Calculated results with some random noise added

At the approximate HSE06 level, Mg on Hf's site next to N on O's site in HfO2 (Pca21) (remark: the host may rearrange around Mg_Hf–N_O(0)) shows a pair binding energy (isolated defects minus complex) for Mg_Hf⁻² + N_O⁺² -> (Mg_Hf-N_O)⁰ of 1.29 eV.